{"formula": "La2Pd2O5", "sg": "P42/m", "case": "Mg on La's site", "xc": "ML-HSE06", "remark": "further charges may be stable", "(0/-1) defect level above the top of the valence band [eV]": 0.38}
{"formula": "HgCaTe2", "sg": "Pc", "case": "antimony on the tellurium site (Sb_Te)", "xc": "ML-HSE06", "remark": "further charges may be stable", "(0/-1) defect level above the top of the valence band [eV]": 0.57}